Learned estimates of DFT results for materials that may not exist (not calculations)

Q: What does ML-r²SCAN+rVV10 with HSE06 band edges give for monolayer ZrSe2 on VSe2 (remark: this method failed a lab check)?
A: The electron barrier is 0.36 eV.

Task: estimate the ML-r²SCAN+rVV10 with HSE06 band edges result for 1L-SnS2 in contact with Pb(111) (remark: this method failed a lab check).
Answer: electron barrier 0.16 eV